compound  symmetry  theory  optical dielectric constant
Mg₂O₄Si  P-3m1, no. 164  ML-r²SCAN  2.74